These calculated values have been blurred a little, so none is exact.

Q: What is the approximate HSE06 with spin–orbit coupling hole barrier from the first layer into the second for the interface of AlP0.25As0.75 with GaAs, pseudomorphic on GaAs(001)? A: -0.5 eV.
Approximate r2SCAN predicts the migration barrier (along [0 0 1]) for Ca migration by the interstitial mechanism in GeO2 (P42/mnm, rutile, charge +2) to be 0.6 eV.
What does approximate HSE06 give for the binding energy (positive if they attract) (Fermi level at mid-gap) of Si on Hf's site next to interstitial H in HfO2 (Pca21)? about 0.75 eV.
With the approximate dielectric-dependent hybrid with spin–orbit coupling functional, the electron barrier from the first layer into the second for the interface of β-Ga0.75Al1.25O3 with β-AlGaO3, pseudomorphic on β-AlGaO3(001) works out to -0.06 eV.
The approximate HSE06 prediction for the metastable transition level below conduction band (-1/-2) of a Ge-for-Si substitution in beta-Si3N4 (P6_3/m) is about 1.79 eV.
The value we adopt for the approximate HSE06 transition level above valence band (-1/-2) of N on O's site next to Ti on Hf's site in HfZrO4 (Pc, an ordered alloy) is 4.7 eV.
The conduction band offset (Si0.5Ge0.5 less Si) that approximate HSE06 assigns to the interface of Si0.5Ge0.5 grown on (110) silicon (remark: the alloy is an ordered stand-in) is -0.1 eV.
System: a Ga–F defect pair (Ga_Zn–F_O) in B4 ZnO; functional: approximate r2SCAN; lowest energy found relative to the nearest pair (charge +2, 4.57 Å apart): -0.48 eV.
What does approximate HSE06 with spin–orbit coupling give for the electron barrier from the first layer into the second of the interface of Al0.125In0.875As with GaSb, pseudomorphic on GaSb(110)? about 0.68 eV.
Within the approximate r2SCAN (VASP, relaxed, spin orbit: False) approximation, the segregation energy from the bulk for the In-for-Si substitution in layer 2 of a-Hf0.50Si0.50/Si interface sample 3 (site 1, NN: 1 Hf + 4 Si) takes the value about -1.08 eV.
For the interface of In0.5Al0.3125Ga0.1875As with In0.3125Ga0.6875As0.9375Sb0.0625, pseudomorphic on InP(110), the approximate HSE06 with spin–orbit coupling electron barrier from the first layer into the second is about -0.5 eV.
